crystalline Mo₃ScN₄ deposited on a-HfSiO₄ by ML-r2SCAN (remark: a learned potential made the glass) => work of adhesion W_ad for rigid separation 1.28 J/m^2
Ba₅Sr₂In₅(101̄7) surface in R3̄m by an ML model of the study of adsorption in HSE06+D4 (starting from r²SCAN's structures) => adsorption energy ΔE_H calculated with HSE06+D4 -0.67 eV
amorphous SiO₂/HfO₂ interface modified by an oxide layer of 75 at.% Zr and 25 at.% Ca on a cation basis by ML-r2SCAN (remark: a learned potential made the glass; this method failed a lab check; the HfO2 is largely crystalline) => threshold voltage shift ΔV_th -0.299 V
Cu₂CdSiTe₄(210) surface in Pmn2₁, from the bulk band edges by ML-r²SCAN+rVV10 => ionization potential (IP) 4.80 eV
junction between InAs₀.₇₅P₀.₂₅ and InAs₀.₂₅P₀.₇₅ on a (001) GaSb substrate by ML-HSE06 with spin–orbit coupling (remark: this method failed a lab check) => hole barrier from the first layer into the second layer 0.11 eV
Sr2SeO in Ima2 by ML-r2SCAN => high-frequency dielectric constant ε_∞ 4.18
Ba₃S₂Se in P3̄m1 by ML-r²SCAN and r²SCAN+rVV10 => high-frequency dielectric constant ε_∞ 4.54
CdSiO₃ in P1̄ by ML-r2SCAN => formation energy from the elements -2.35 eV/atom
Ti₂Ga contact on Ga₂AsP(001) by ML-r2SCAN => energy per unit interface area 0.26 J/m^2
Mg₁₆In₇Ni₇Pt₇ in P6̄m2 by ML-r2SCAN => electrical resistivity at 300 K 17.2 micro-ohm cm
Ba₂ZrO₄(001) on ZnSnSb₂(110) by ML-r²SCAN+rVV10 with HSE06 band edges => hole barrier from the film into the substrate -2.43 eV
amorphous As63Al37 oxynitride with 36% N by an ML model of a learned potential => dens. 3.83 g/cc